Estimates for ideal, clean interfaces

We ran estimated r2SCAN+rVV10 on Cmcm CaTi2O4(010) on Pnma SrCO3(001) (remark: this method failed a lab check: work of separation) and found that its work per unit area to separate the interface into two free surfaces is 1.28 J/m².

When a cubic MgPd (110)/cubic LaMg₂ (111) stack is calculated with estimated r2SCAN+rVV10, the work per unit area to separate the interface into two free surfaces is 2.11 J/m².

We ran estimated r2SCAN+rVV10 on P63/mmc Pt2Si3(10-10) on Fm-3m Ir(100) and found that its work per unit area to separate the interface into two free surfaces is 4.4 J/m².

We ran estimated r2SCAN+rVV10 on Fm-3m Rh(100) on I4/mmm Sr2TiO4(001) (remark: this method failed a lab check: work of separation) and found that its work per unit area to separate the interface into two free surfaces is 1.37 J/m².

When a cubic TiIr₃ (111)/cubic HfO₂ (111) stack is calculated with estimated r2SCAN+rVV10 (remark: this method failed a lab check: work of separation), the work per unit area to separate the interface into two free surfaces is 1.53 J/m².

When a cubic PbS (110)/half-Heusler YPtSb (110) stack is calculated with estimated r2SCAN+rVV10, the work per unit area to separate the interface into two free surfaces is 1.11 J/m².

When an orthorhombic Pt₂Ge₃ (201)/C15 MgCu₂ (100) stack is calculated with estimated r2SCAN+rVV10, the work per unit area to separate the interface into two free surfaces is 2.43 J/m².

When P63/mmc Hf(10-10) on R-3m B6P(10-11) is calculated with estimated r2SCAN+rVV10 (remark: this method failed a lab check: work of separation), the work per unit area to separate the interface into two free surfaces is 4.77 J/m².

When an In (101) coating on TiO2-terminated cubic perovskite-structured BaTiO₃ (001) is calculated with estimated r2SCAN+rVV10 (remark: this method failed a lab check: a work of adhesion's change between two substrates), the reversible work per unit area to separate the interface into two free surfaces is 0.84 J/m².

When Cmce LaOS(201) on I-4 InPS4(100) is calculated with estimated r2SCAN+rVV10, the work per unit area to separate the interface into two free surfaces is 0.38 J/m².

We ran estimated r2SCAN+rVV10 on a monoclinic MoO₂ (010)/L12 Ni₃Si (111) stack and found that its work per unit area to separate the interface into two free surfaces is 1.69 J/m².

We ran estimated r2SCAN+rVV10 on a rhombohedral NiS (112̄0)/rhombohedral ZnSnF₆ (011̄2) stack (remark: this method failed a lab check: work of separation) and found that its work per unit area to separate the interface into two free surfaces is 0.49 J/m².

When P6222 NbGe2(10-10) on Immm Nb3B4(001) is calculated with estimated r2SCAN+rVV10, the work per unit area to separate the interface into two free surfaces is 3.9 J/m².

We ran estimated r2SCAN+rVV10 on Cmcm ScSi(001) on Fm-3m SrO(100) (remark: this method failed a lab check: work of separation) and found that its work per unit area to separate the interface into two free surfaces is 1.13 J/m².

When a NaCl-type ErAs (100)/orthorhombic CaZrO₃ (010) stack is calculated with estimated r2SCAN+rVV10 (remark: this method failed a lab check: work of separation), the work per unit area to separate the interface into two free surfaces is 1.76 J/m².

We ran estimated r2SCAN+rVV10 on a cubic YB₆ (111)/ε-GaSe (0001) stack (remark: this method failed a lab check: work of separation) and found that its work per unit area to separate the interface into two free surfaces is 0.3 J/m².